Estimates, from a fitted model

For each compound: ML-estimated static dielectric constant; ML-estimated incompressibility [GPa]; ML-estimated Debye temperature [K]
O6P2Ta is 9.9 34 323
Li3Tl2SnP5O19 is 8.9 62 390
rhenium nickel sodium oxide Re2NiNa8O12 (space group No. 2) is 10.0 69 390
holmium manganese zinc oxide Ho2MnZnO6 (space group No. 14) is 18.6 180 426
F4FeHoS is 8.3 72 329